ZnHfLaCu (space group P4/nmm)
functional: ML-r2SCAN
reflectivity (450 nm): 54.1 %

ordered BaGe2.5Si1.5O9 (space group P-1)
functional: ML-r2SCAN
elastic modulus c12: 49 GPa

Ba3Au4 (space group R-3)
functional: ML-r2SCAN
interband ε2 at 5 eV: 5.63

Ti2CaOsO6 (space group P2_1/c)
functional: ML-r2SCAN
maximum spin moment within an atomic sphere: 0.77 Bohr magnetons

V2Mo2O11 (space group P-1)
functional: ML-PBEsol+U
refractive index anisotropy (Δn): 0.555

GaScPdZn (space group F-43m)
functional: ML-r2SCAN
√⟨v_F²⟩: 6.24 ×10⁵ m/s

Sr3Tl2Ge3 (space group Pnma)
functional: ML-r2SCAN
mass per unit volume: 6.38 g cm⁻³

Mg2Ga3B10 (space group P6/mmm)
functional: ML-r2SCAN
wavelength at the reflectance minimum: 483 nm